Neural-network predictions for known or invented materials (not first-principles results).

Formula & Space group & Case & Method & Remark & Result \\
\hline
melt-quenched amorphous SnGaTaOx (Sn:Ga:Ta = 77:12:11) & - & - & ML-r2SCAN+rVV10 & a learned potential made the glass & ΔE_form -1.9 eV atom⁻¹ \\
cubic PdCu3 (100) contact to tetragonal strontium orthotitanate (001) & - & - & ML-r2SCAN+rVV10 with HSE06 band edges & this method failed a lab check & n-type SBH 0.7 eV \\
triclinic La4MgNi3O12 & P-1 & - & ML-r2SCAN & - & shear modulus 77 GPa \\
TaV3C & Pnma & (203) surface & ML-r2SCAN & - & electron work function 4.2 eV \\
orthorhombic Ru5Si3 (010) contact to N2Se3 (010) [P2_1/c] & - & - & ML-r2SCAN+rVV10 with HSE06 band edges & this method failed a lab check & n-type SBH 1.3 eV \\
cubic Ca26MgF54 & Fm-3m & - & ML-r2SCAN & - & predicted band gap 7.5 eV \\
Cd2Pd3O8 & R-3 & - & ML-r2SCAN & - & effective hole mass 4 m_e \\
orthorhombic K3Rb6Mn2SbO9 & Pmma & - & ML-PBEsol+U & without LO-TO splitting & ω_max(Γ) 627 cm⁻¹ \\
tetragonal Mg2Ir5ZnSi2 & P4/mbm & (110) surface plane & ML-r2SCAN & - & surface formation energy 1.9 J/m2 \\
F-43m GaAs(110) on P21/c Sr2B2O5(001), fit 2 & - & - & ML-r2SCAN+rVV10 & this method failed a lab check & ideal work of separation (W_sep) 0.9 J/m2 \\
rhombohedral Sr6ScCr(AlO3)6 & R-3 & Sr vacancy hopping, ion charge: 2, path: the easiest & ML-HSE06 on a learned potential's paths & - & E_m 1.9 eV \\
melt-quenched amorphous ZnSiAlOx (Zn:Si:Al = 82:10:8) & - & - & ML-r2SCAN+rVV10 & a learned potential made the glass & Young's modulus of elasticity 89 GPa \\
orthorhombic Mg2Zn6HgTe9 & Amm2 & Ca on the Zn site (CaZn) & ML-HSE06 & further charges may be stable & (+1/0) defect level above the top of the valence band 0.0 eV \\
trigonal Ni3Ga2Al & P-3m1 & (0001) surface plane & ML-r2SCAN & - & electron work function 4.6 eV \\
orthorhombic Na3HgBiS & Cmcm & (001) surface plane & ML-r2SCAN & - & surface formation energy 0.3 J/m2 \\
monoclinic Fe2SnGeO7 & C2/c & (111) surface plane & ML-r2SCAN+rVV10 & - & surface formation energy 1.4 J/m2 \\